* VAlO2 (No. 12): ML-r²SCAN+U formation enthalpy -2.49 eV/atom
* Cd9Br16 (No. 148): ML-r²SCAN+rVV10 electron band mass 0.32 m0
* Li2Bi4O6(CO3) (Fmm2), (100) surface: ML-r²SCAN+rVV10 specific surface energy 0.62 J/m^2
* Hf3Rh5–β-Ga2O3(010) interface: ML-r2SCAN interfacial energy 0.30 J/m^2
* Ge2Te3 (No. 162): ML-r²SCAN+D4 modulus of elasticity in shear 10.7 GPa
* Au3MgBa2Si4 (No. 115): ML-r2SCAN intraband plasma frequency 4.25 eV
* HfNiY3N5 (No. 8), migration of the Hf vacancy, ion charge: 2, path: the easiest: ML-r²SCAN on a learned potential's paths Em 3.25 eV
* RhLiP2O7 (No. 4), (100) face: ML-r2SCAN ionization potential (IP) 6.52 eV